Note: every value here is a machine-learned estimate of the named method's result; none was calculated or measured. Some random noise has been added.

Within ML-estimated HSE06, the binding energy (energy released when two neutral defects form a neutral pair) for O at an interstitial site and interstitial Mn in adjacent positions in the SiGe, ordered as zinc blende (the real alloy is random) lattice comes to 0.7 eV.
In this work, the binding energy (neutral pair relative to its separate neutral parts, positive if bound) for the 1NN complex of a single F interstitial with Hf at a site normally held by Zn in zinc-blende ZnSe at the ML-estimated HSE06 level is 3.97 eV.
The ML-estimated HSE06 result for the neutral-pair binding energy (positive when the pair is more stable than its separate neutral parts) of Mo substituting for Ge in the first coordination shell of substitutional Cl on the Ge site in Ge (Fd-3m) is about 1.6 eV.
For the binding energy (cost of moving the two defects far apart, all species neutral) of C substituting for S in the first coordination shell of the As-on-S substitution in bulk 2H-WS2, ML-estimated HSE06 yields about 1.1 eV.
What does ML-estimated HSE06 give for the interstitial trapping energy of the Ga3V cluster in germanium after capturing the Li_i defect (remark: all defects neutral)? about 1.31 eV.
For the N interstitial at the interface of Ge(001) with an overlayer of Mo3Ge (remark: an idealized interface), the ML-estimated r2SCAN dopant segregation energy is -2.8 eV.
Turning to the Pd(001)/fluorite-type CdF2(111) boundary decorated with C at a coverage of 0.93 ML (remark: this method failed a lab check: a work of adhesion's change between two substrates), the ML-estimated r2SCAN+rVV10 film-substrate work of separation (including relaxation, with the impurity remaining on the surface where it is more stable) amounts to about 0.48 J/m².
For the defect-pair binding energy for the H-on-N substitution directly beside the Na_i defect in cubic BN (remark: all defects neutral), the ML-estimated HSE06 value is about 6.6 eV.
Note on rutile-type MgF2(101) covered first with Cl at 13.1 atoms per nm² and then with Nb(110) (remark: not checked against measurements): work of adhesion (energy per area to part the interface into relaxed surfaces, leaving the impurity where the energy is lower) with ML-estimated r2SCAN is 0.2 J/m2.
The ML-estimated r2SCAN+rVV10 impurity-modified work of separation for a layer of Ba(110) on a substrate of Sc2O3(110) (bixbyite structure) with Si at 8.1 atoms per nm² sandwiched between them (remark: this method failed a lab check: a work of adhesion's change between two substrates) is 0.8 J/m².
The pair binding energy (neutral charge states, negative if unbound) for SiGe, ordered as zinc blende (the real alloy is random) containing the Cu_i defect and H occupying one Si site as nearest neighbours, according to ML-estimated HSE06, is 3.0 eV.
Question: For the Nb(110)/Ti-ended Mn5Si3-type Ti5Si3(0001) boundary decorated with an amount of H equivalent to 0.44 ML (remark: not checked against measurements), what is the work of separation after relaxation in ML-estimated r2SCAN? Answer: 2.8 J/m2.
In the ML-estimated r2SCAN+rVV10 description of Ir(001)/TiO2(100) (rutile structure) with N at a coverage of 0.18 ML between film and substrate (remark: this method failed a lab check: a work of adhesion's change between two substrates), the relaxed work of adhesion is about 1.3 J/m².
In this work, the interface segregation energy (referenced to the dopant inside the semiconductor, negative if the best interface site attracts it) for a single Cl interstitial sitting between the Yb3Ge5 film and the Si(111) surface (remark: an idealized interface) at the ML-estimated r2SCAN level is -4.1 eV.
Within ML-estimated r2SCAN, the interfacial segregation energy (energy at the preferred interface site, taking the semiconductor interior as zero) for the N_Si substitutional defect at the plane of contact between amorphous Sc0.9Al0.1O1.5 and Si(001) (remark: an idealized interface; a learned potential made the glass) comes to -1.5 eV.
The ML-estimated r2SCAN+rVV10 value of the work of adhesion (energy per area to part the interface into relaxed surfaces, leaving the impurity where the energy is lower) for Cu(111) on BaO-ended cubic perovskite-type BaZrO3(001) with F at a coverage of 0.40 ML where the two meet (remark: this method failed a lab check: a work of adhesion's change between two substrates) is 0.94 J/m².
